crystal, symmetry, theory, estimated electronic band gap [eV]
Sc6CuIn3, P21/m, ML-r²SCAN, 0.0